Formula	Space group	System	Theory	Result
MgTa2VZnO9	R3m, no. 160	-	ML-DFT (r2SCAN)	hole effective mass m_h* 11 m0
ordered SrPbTe0.5Se1.5	C2/c, no. 15	-	ML-r2SCAN+rVV10	hole effective mass m_h* 0.4 m0
FrKZnSn	P2_1/m, no. 11	-	ML-DFT (r2SCAN)	hole effective mass m_h* 1.1 m0
K2VO2Cl3	Pnma, no. 62	-	ML-DFT (r2SCAN)	hole effective mass m_h* 5 m0
La3Al2TiO9	C2/m, no. 12	-	ML-r2SCAN+U	hole effective mass m_h* 10 m0
VO(PO4)	P4/nmm	-	ML-DFT (r2SCAN)	hole effective mass m_h* 2.9 m0
Cs2Sn2Se2S	C2/m, no. 12	-	ML-r2SCAN+rVV10	hole effective mass m_h* 0.5 m0
Ca2V2O7	P-1, no. 2	-	ML-DFT (r2SCAN)	hole effective mass m_h* 9 m0
Ho4GaSbS9	Aea2, no. 41	-	ML-r2SCAN+rVV10	hole effective mass m_h* 3 m0
LiMgH3	R-3, no. 148	-	ML-DFT (r2SCAN)	hole effective mass m_h* 1.2 m0
Na2GaBSe4	I-4, no. 82	-	ML-r2SCAN+rVV10	hole effective mass m_h* 0.7 m0
CsRb3Pr2O5	Cm, no. 8	-	ML-DFT (r2SCAN)	hole effective mass m_h* 5 m0
Ra2MgAgOs4F27	P1, no. 1	-	ML-r2SCAN+rVV10	hole effective mass m_h* 40 m0
CoMg7S8	P4/mmm, no. 123	-	ML-hybrid DFT (HSE06)	hole effective mass m_h* 1.3 m0
Ba2PuO2(AsO4)2	C2/m, no. 12	-	ML-r2SCAN+U+rVV10	hole effective mass m_h* 8 m0
TiVCrO6	P4_2nm, no. 102	-	ML-r2SCAN+U	hole effective mass m_h* 4 m0
InSb(As2O7)2	Pna21	-	ML-DFT (r2SCAN)	hole effective mass m_h* 16 m0
B13H8Cl4Br2	P-1, no. 2	-	ML-r2SCAN+rVV10	hole effective mass m_h* 7 m0
ZnBe2Te3	Imm2, no. 44	carriers: holes	ML-HSE06 with spin-orbit coupling where it matters, averaged at 300 K	avg. m_h* at the HSE06 level 0.4 m0
ScMgSbTe	P6_3mc, no. 186	-	ML-r2SCAN+rVV10	hole effective mass m_h* 0.4 m0
Li7BiSe2	P6_3/mmc, no. 194	-	ML-r2SCAN+rVV10	hole effective mass m_h* 0.6 m0
ordered LiTe0.5SeS0.5	Cmc2_1, no. 36	-	ML-r2SCAN+rVV10	hole effective mass m_h* 1.3 m0
CdH12C4N2O6	C2/c	-	ML-r2SCAN+rVV10	hole effective mass m_h* 6 m0
TlPbBiBr6	Pm-3n, no. 223	-	ML-r2SCAN+rVV10	hole effective mass m_h* 0.6 m0